Surrogate-model predictions for materials that may not exist

ML-r2SCAN meta-GGA run on ZrTi2O6 (zirconium titanium oxide) (#8) finished: m_h = 3.13 m_e